Q: What does ML-r2SCAN+rVV10 with HSE06 band edges give for monolayer PdSe2 on PtTe (remark: this method failed a lab check)?
A: The n-SBH is 1.10 eV.

Task: estimate the ML-DFT (r2SCAN) result for a neutral Pb vacancy defect in Cs$_3$PbHg$_2$F$_9$ in P$\bar{3}$m1, trigonal (Pb-rich).
Answer: defect formation enthalpy ΔH$_f$ 4.42 eV

Q: What does ML-DFT (r2SCAN) give for ZnAlCrS$_4$ in Imma, orthorhombic (at 300 K)?
A: The lattice thermal conductivity without isotope scattering is 15.8 W/(m·K).

Q: What does ML-r2SCAN+U give for AcMoPuO$_6$ in P312, trigonal?
A: The estimated E$_{gap}$ is 0.95 eV.

Q: What does ML-r2SCAN with HSE06's shift give for amorphous aluminum silicon yttrium boron oxynitride (Si/(Al+Si+Y+B) = 0.23, Y/(Al+Si+Y+B) = 0.12, B/(Al+Si+Y+B) = 0.12, N/(N+O) = 0.5) (remark: a learned potential made the glass; this method failed a lab check)?
A: The estimated Tauc gap is 4.61 eV.

Q: What does ML-HSE06 + spin-orbit coupling give for AlAs/In0.5625Al0.4375As on InP(001) (remark: this method failed a lab check)?
A: The valence band discontinuity ΔE$_v$ (positive if higher in AlAs) is -0.16 eV.

Q: What does ML-DFT (r2SCAN) give for Hf$_6$WSb$_2$ in P$\bar{6}$2m, hexagonal?
A: The estimated E$_{gap}$ is 0.00 eV.

Task: estimate the ML-DFT (r2SCAN) result for Hf$_2$Fe$_2$InBi in I$\bar{4}$2d, tetragonal.
Answer: electron effective mass 1.08 m₀

Q: What does ML-hybrid DFT (HSE06) give for amorphous Si$_{0.21}$Te$_{0.49}$Se$_{0.3}$ (remark: a learned potential made the glass)?
A: The estimated E$_g$ excluding tail states is 1.80 eV.

Task: estimate the ML-r2SCAN+rVV10 result for a film of Sn(100) on Ti-terminated Ti$_3$SiC$_2$(0001) (remark: this method failed a lab check).
Answer: interface separation energy 3.36 J m-2

Q: What does ML-r2SCAN+rVV10 with HSE06 band edges give for the hexagonal BN(0001)/chalcopyrite MgGeAs$_2$(110) interface, lattice match 2?
A: The valence band discontinuity ΔE$_v$ (positive if higher in BN) is -1.68 eV.

Task: estimate the ML-r2SCAN+rVV10 result for amorphous In59Zn22Ga19 oxide (remark: a learned potential made the glass).
Answer: energy of formation -1.77 eV/atom

Task: estimate the ML-r2SCAN+rVV10 with HSE06 band edges result for the orthorhombic inverse perovskite Sr$_3$SiO(100)/cubic GaAs(110) interface.
Answer: valence band discontinuity ΔE$_v$ (positive if higher in Sr$_3$SiO) 0.57 eV

Task: estimate the ML-r2SCAN with HSE06's shift result for amorphous As55In10Ge7Se28 (remark: a learned potential made the glass; this method failed a lab check).
Answer: estimated Tauc gap 0.94 eV

Q: What does ML-r2SCAN+rVV10 with HSE06 band edges give for a film of Sr(111) on MgO(110)?
A: The n-SBH is 2.16 eV.

Task: estimate the ML model of a dielectric-dependent hybrid + spin-orbit coupling result for a β-Al$_{0.5}$In$_{0.25}$Ga$_{1.25}$O$_3$/β-Al$_{1.25}$Ga$_{0.75}$O$_3$ heterostructure, pseudomorphic on β-Al$_{0.5}$Ga$_{1.5}$O$_3$($\bar{2}$01) (remark: this method failed a lab check).
Answer: conduction band discontinuity ΔE$_c$ (positive if higher in β-Al$_{1.25}$Ga$_{0.75}$O$_3$) 0.80 eV